Surrogate-model predictions for real and hypothetical materials.

Crystal & Space group & Case & Theory & Remark & Result \\
\hline
Cr2CoO4 (001) & Fddd & from the bulk band edges & ML-r2SCAN+U & - & VBM depth below vacuum 5.35 eV \\
KCS & P-1 & - & ML-r2SCAN meta-GGA & - & static dielectric constant κ 6.17 \\
LaSb (100) & P4/mmm & - & ML-r2SCAN+rVV10 & - & WF 3.99 eV \\
Co2CuAg3F11 & P-43n & - & ML-r2SCAN+U & without LO-TO splitting & maximum zone-center phonon frequency (no LO-TO splitting) 542 cm^-1 \\
Ge2Ru & Cmcm & - & ML-r2SCAN meta-GGA & - & predicted E_gap 0.00 eV \\
Hf-terminated orthorhombic perovskite-structured strontium hafnate (010)–gallium(010) interface & - & - & ML-r2SCAN+rVV10 with HSE06 band edges & - & electron injection barrier 2.36 eV \\
Zr2TeN2 (11-1) & C2/c & - & ML-DFT (PBEsol) & - & VBM depth below vacuum 4.88 eV \\
Ge37Si17Te19Se27 glass & - & - & ML-r2SCAN with HSE06's shift & a learned potential made the glass; this method failed a lab check & predicted band gap energy by the Tauc method 0.80 eV \\
ZnNi3Ag6F14 (10-1) & P1 & from the bulk band edges & ML-r2SCAN+U & - & VBM depth below vacuum 6.24 eV \\
Mg8PoBi6Pb2 & P-42m & - & ML-r2SCAN+rVV10 & - & bulk modulus 35.3 GPa \\
SrTiO3 & Pm-3m & - & ML-HSE06 hybrid DFT & without LO-TO splitting & maximum zone-center phonon frequency (no LO-TO splitting) 556 cm^-1 \\
78WO3·13La2O3·9TeO2 glass & - & - & ML-r2SCAN+rVV10 & a learned potential made the glass & formation energy relative to the pure elements -2.51 eV atom⁻¹ \\
Bi2GaRuO6 & R3 & - & ML-r2SCAN+U & without LO-TO splitting & maximum zone-center phonon frequency (no LO-TO splitting) 648 cm^-1 \\
GaAs0.8125Sb0.1875/Hg0.25Mg0.75S on GaAs(001) & - & - & ML-HSE06 with spin–orbit coupling & this method failed a lab check & electron barrier from GaAs0.8125Sb0.1875 into Hg0.25Mg0.75S -0.20 eV \\
Ge17As24Se59 glass & - & - & ML-r2SCAN+rVV10 & a learned potential made the glass & mass density (ρ) 4.27 g/cm3 \\
(ZnO)0.895(In2O3)0.105 glass & - & - & ML-r2SCAN meta-GGA & a learned potential made the glass & static dielectric constant 13.1 \\
P63/mmc Ti2InN(0001) contact to Pnnm iron diselenide (001) & - & - & ML-r2SCAN+rVV10 with HSE06 band edges & this method failed a lab check & electron injection barrier 1.06 eV \\
AlSi3N5 & Cmc21 & - & ML-HSE06 hybrid DFT & - & high-frequency dielectric constant ε_∞ 3.97 \\
ThTiO4 & C2/c & - & ML-HSE06 hybrid DFT & - & predicted E_gap 5.18 eV \\
Fe4SiAs2 (111) & I4/mcm & - & ML-r2SCAN meta-GGA & - & surface energy per unit area 0.97 J m-2 \\
ordered W0.5Mo0.5S2 & P-6m2 & bromine at the sulfur position (Br_S) & ML-HSE06 hybrid DFT & further charges may be stable & (+/0) CTL above the VBM 0.95 eV \\
NaBa4SiS4 & I-4 & (102) surface & ML-r2SCAN meta-GGA & - & VBM depth below vacuum 2.98 eV \\
SrWO4 & I41/a & W vacancy, in the growth that favours it most & ML-r2SCAN with HSE06 band edges & further charges may be stable & ΔH_f (E_F = E_VBM + E_g/2) 4.74 eV \\
Ca11ZnW2O12F12 & P1 & - & ML-r2SCAN+rVV10 & - & predicted E_gap 3.61 eV \\
amorphous Ag53Te45S2 & - & - & ML-r2SCAN with HSE06's shift & a learned potential made the glass; this method failed a lab check & predicted band gap energy by the Tauc method 0.83 eV \\
Ge3N4 & Fd-3m & (100) surface, from the bulk band edges & ML-r2SCAN meta-GGA & - & VBM depth below vacuum 6.44 eV \\
P6/mmm titanium diboride (0001) with a Pm-3n V3Sn(110) overlayer & - & - & ML-r2SCAN+rVV10 & this method failed a lab check & W_sep 6.76 J m-2 \\
NaCu3F12 & P4122 & - & ML-r2SCAN meta-GGA & - & predicted E_gap 0.64 eV \\
P63/mmc vanadium aluminum carbide (0001) contact to R-3c gadolinium aluminate (0001) & - & - & ML-r2SCAN+rVV10 with HSE06 band edges & this method failed a lab check; 4f levels left out & electron injection barrier 2.02 eV \\
Ta4Ir5 & I4/mmm & (112) surface & ML-r2SCAN meta-GGA & - & DFT-r2SCAN adsorption energy of atomic hydrogen -0.88 eV \\
MoBi/a-Al2O3 interface & - & - & ML-r2SCAN meta-GGA & a learned potential made the glass; this method failed a lab check & effective gate work function φ_m,eff 4.28 eV \\
MoMn2P12 & C2/c & T = 300 K & ML-r2SCAN meta-GGA & - & lattice thermal conductivity without isotope scattering 33 W m-1 K-1 \\